crystal, space group, case, method, remark, result
amorphous S0.36Se0.27Ge0.19Te0.18, -, -, ML-r2SCAN+rVV10, a learned potential made the glass, formation energy -0.1 eV/atom
Ca(BrO3)2, Fdd2, -, ML-DFT-r2SCAN, -, estimated band gap 5.1 eV
(001)-oriented RbBi6Te3O10 surface, P4mm, -, ML-r2SCAN+rVV10, -, surface energy 0.3 J/m2
Cs2LiAgSe2, Ibam, -, ML-GW (G0W0 from r2SCAN), -, estimated band gap 2.9 eV
Al2MoO6, P-31m, -, ML-DFT-r2SCAN, -, formation energy -2.7 eV/atom
(010)-oriented Ca2Pt6Ge surface, C2/m, -, ML-RPBE, -, adsorption energy of O by RPBE 0.3 eV
amorphous Hf0.7Mg0.27Nb0.03O1.75, -, -, ML-r2SCAN with HSE06's shift, a learned potential made the glass; this method failed a lab check, estimated Tauc gap 4.9 eV
Ta2Ti9SnRu6, P21/m, -, ML-DFT-r2SCAN, -, estimated band gap 0.0 eV
TiO2(110) [P42/mnm] deposited on CuGaS2(110), -, -, ML-r2SCAN+rVV10, this method failed a lab check, work of separation 0.6 J/m²
YHgInSe3, Cmcm, -, ML-r2SCAN and r2SCAN+rVV10, -, electronic permittivity 9
LiPuTiO6, P-1, -, ML-DFT-r2SCAN, -, estimated band gap 1.7 eV
amorphous silicon magnesium oxynitride (Si0.73Mg0.27O1.507N0.149), -, -, ML-DFT-r2SCAN, a learned potential made the glass, estimated gap with tail states 3.9 eV
BaNdFe2O5, Pmma, -, ML-r2SCAN+U and PBEsol+U, -, static dielectric constant 26
(010)-oriented Na2Sn(OH)6·2H2O surface, P21/c, -, ML-r2SCAN+rVV10, -, ionization energy 6.0 eV
PrScO3(100)/rhombohedral Al2O3(01-12) junction, -, -, ML-r2SCAN+rVV10 with HSE06 band edges, 4f levels left out, valence offset (film less substrate) 0.3 eV
"Pm-3m Pd3Sn(110) on P-3m1 CaCd2P2(10-11), fit 3", -, -, ML-r2SCAN+rVV10 with HSE06 band edges, this method failed a lab check, electron barrier 0.9 eV
amorphous Ge57Ag11Ga4S28, -, -, ML-r2SCAN+rVV10, a learned potential made the glass, Young's modulus 62 GPa
amorphous Nb0.95B0.05, -, -, ML-DFT-r2SCAN, a learned potential made the glass, density 8.1 g/cm³
amorphous Fe0.79Zr0.11Co0.1, -, -, ML-DFT-r2SCAN, a learned potential made the glass, formation energy 0.1 eV/atom
ZnNbF6, C2/m, "(11-1) surface, from the bulk band edges", ML-DFT-HSE06, -, ionization energy 6.5 eV
ordered spinel lithium pentaferrite, -, -, ML-r2SCAN+U+rVV10 and HSE06, -, electronic permittivity 5.0
amorphous Ge0.72Zr0.23La0.05O1.98, -, -, ML-r2SCAN+rVV10, a learned potential made the glass, Young's modulus 68 GPa
Cu(111)–1L-phosphorene interface, -, -, ML-r2SCAN+rVV10, -, unrelaxed work of separation 1.5 J/m²
Ti4Ge2CN, P-3m1, -, ML-DFT-r2SCAN, -, shear modulus 111 GPa
amorphous Si0.96Sr0.04O1.96, -, -, an ML model of a learned potential, -, density 2.3 g/cm³
Bi2GaSbO6, P21/c, "bismuth monovacancy (VBi), in the growth regime where the defect forms most readily", ML-r2SCAN with HSE06 band edges, further charges may be stable, formation energy with Fermi level in mid gap -0.3 eV
Nb3Au(100) deposited on Au(111), -, -, ML-r2SCAN+rVV10, this method failed a lab check, work of separation 3.5 J/m²
Y2Hf2SiO9, C2/m, -, ML-DFT-HSE06, -, estimated band gap 6.1 eV
BaZr5Al3Sn4Ru, Cm, -, ML-DFT-r2SCAN, -, plasma frequency 2.1 eV
YAlSe3, R3m, "neutral selenium monovacancy (VSe), under selenium-rich conditions", ML-HSE06+D3, -, formation energy 3.3 eV
MgO(100) deposited on Li3Sb(100), -, -, ML-r2SCAN+rVV10, this method failed a lab check, work of separation 0.8 J/m²
GaSb/Al0.75Ga0.25As0.5625Sb0.4375 on GaAs(001), -, -, ML-HSE06 + spin-orbit coupling, this method failed a lab check, hole barrier from the first layer into the second 0.9 eV